Surrogate-model predictions

{"formula": "Co", "sg": "P63/mmc", "case": "Ni migration by the vacancy mechanism, hcp, on Co's site, paired with a vacancy of Co", "xc": "ML-r²SCAN", "migration barrier [eV]": 0.82}
{"formula": "Y3Al5O12", "sg": "Ia-3d", "case": "Ni migration by the interstitial mechanism, garnet, charge +1", "xc": "surrogate r²SCAN", "migration barrier [eV]": 0.61}
{"formula": "CaF2", "sg": "Fm-3m", "case": "B migration by the interstitial mechanism, fluorite-type, charge +1", "xc": "surrogate HSE", "migration barrier [eV]": 0.99}
{"formula": "SiC", "sg": "P63mc", "case": "vacancy-assisted diffusion of substitutional Zr on Si sites, 4H, doubly negative", "xc": "ML-predicted r²SCAN", "migration barrier [eV]": 3.59}
{"formula": "HfO2", "sg": "P21/c", "case": "Se migration by the interstitial mechanism, monoclinic, charge +2", "xc": "estimated r²SCAN", "migration barrier [eV]": 2.69}
{"formula": "GaN", "sg": "P63mc", "case": "migration of the W interstitial, wurtzite, singly positive", "xc": "ML-estimated r²SCAN", "migration barrier [eV]": 1.13}
{"formula": "ZnTe", "sg": "F-43m", "case": "vacancy-assisted diffusion of substitutional B on Zn sites, zinc-blende, singly negative", "xc": "surrogate r²SCAN", "migration barrier [eV]": 1.89}
{"formula": "BAs", "sg": "F-43m", "case": "migration of the Mo interstitial, zinc-blende, net charge +4", "xc": "ML-estimated r²SCAN", "migration barrier [eV]": 2.75}
{"formula": "ZrSiO4", "sg": "I41/amd", "case": "Bi migration by the interstitial mechanism, zircon-type, charge +5", "xc": "estimated HSE", "migration barrier [eV]": 1.76}
{"formula": "MgO", "sg": "Fm-3m", "case": "Se migration by the vacancy mechanism, rock-salt, on O's site, paired with a vacancy of O, charge +2", "xc": "surrogate r²SCAN", "migration barrier [eV]": 2.83}
{"formula": "Al2O3", "sg": "C2/m", "case": "vacancy-assisted diffusion of substitutional Te on O sites, θ-phase, doubly positive", "xc": "ML-HSE", "migration barrier [eV]": 2.95}
{"formula": "SiGe", "sg": "F-43m", "case": "Fe migration by the interstitial mechanism, ordered zinc-blende, charge +2", "xc": "ML-predicted r²SCAN", "migration barrier [eV]": 0.66}